Y2NaKSe2S2 (space group P-3m1, trigonal); ML-r2SCAN+rVV10; shear modulus: 31.2 GPa
BiY3Te2 (space group C2/m, monoclinic); ML-r2SCAN+rVV10; shear modulus: 33.3 GPa